entry: K2Cr3Si6As4 | ML-estimated shear modulus | 28 GPa
entry: Na2Se4W [No. 60] | ML-estimated highest phonon frequency | 401 cm⁻¹
entry: Y3AuO6 (No. 2) | ML-estimated Poisson coefficient | 0.29
entry: Ti0.65Ta0.11Hf0.0144V0.2256C | ML-estimated Debye temperature | 790 K
entry: ReAlCoFe | ML-estimated bulk modulus | 240 GPa
entry: PrSmSe3 | ML-estimated band gap | 1.77 eV
entry: AsAu2S3 (No. 150) | ML-estimated band gap | 1.13 eV
entry: FeNdS3 | ML-estimated band gap | 0.23 eV